Predictions of a model fitted to DFT

| crystal | method | remark | separation work [J m⁻²] |
|---|---|---|---|
| palmierite-type Sr3V2O8(0001) with an orthorhombic PtGe(011) overlayer | ML-r2SCAN+rVV10 | this method failed a lab check | 0.82 |
| rhombohedral MgTiO3(01-12) with a trigonal BeF2(10-10) overlayer, lattice match 2 | ML-r2SCAN+rVV10 | this method failed a lab check | 1.93 |
| cubic LaCd(110) with a TiSi2(010) (Cmcm) overlayer, lattice match 3 | ML-r2SCAN+rVV10 | this method failed a lab check | 2.75 |
| orthorhombic BaTiO3(010) with a bcc K(110) overlayer | ML-r2SCAN+rVV10 | this method failed a lab check | 0.89 |
| B27-TiB(101) with a cubic HfN(100) overlayer | ML-r2SCAN+rVV10 | this method failed a lab check | 3.74 |
| Fm-3m TaC(100) on Pnma PtSi(011) | ML-r2SCAN+rVV10 | this method failed a lab check | 1.84 |
| Cmcm TiSi2(021) on C2/c Cu6Sn5(001) | ML-r2SCAN+rVV10 | this method failed a lab check | 2.06 |
| I4/mmm ZrH2(101) on P63/mmc SrAgP(10-10), fit 2 | ML-r2SCAN+rVV10 | this method failed a lab check | 0.95 |
| orthorhombic Cu3Sn(001) with a hexagonal VB2(10-12) overlayer | ML-r2SCAN+rVV10 | this method failed a lab check | 2.93 |
| P63/mmc WS2(0001) on Fm-3m TiN(100) | ML-r2SCAN+rVV10 | this method failed a lab check | 0.74 |
| cubic ZrO2(111) with a trigonal Se(10-10) overlayer | ML-r2SCAN+rVV10 | this method failed a lab check | 0.35 |
| orthorhombic SrH2(100) with a tetragonal Ta5Si3(110) overlayer | ML-r2SCAN+rVV10 | this method failed a lab check | 1.99 |
| orthorhombic AlGaN2(010) [wurtzite (10-10)] with a double perovskite Ca3WO6(001) overlayer | ML-r2SCAN+rVV10 | this method failed a lab check | 1.86 |
| Fm-3m Ar(110) on Pm-3m PaIr3(111) | ML-r2SCAN+rVV10 | this method failed a lab check | 0.30 |
| tetragonal ZnGeAs2(100) with a cubic ZrRu(111) overlayer | ML-r2SCAN+rVV10 | this method failed a lab check | 3.31 |
| bcc Mo(110) with a hexagonal Co(0001) overlayer | ML-r2SCAN+rVV10 | this method failed a lab check | 5.06 |